Estimates for ideal, clean interfaces

With ML-estimated r2SCAN+rVV10, we obtain for hexagonal Ta2AlC(0001) with a cubic ThN(111) overlayer an ideal work of separation of 3.98 J m⁻².